Estimates from a network trained on simulations for possibly hypothetical materials (not calculations)

ML-HSE06 gives In4N2Se2S [C2/m] an optical refractive index of 2.8.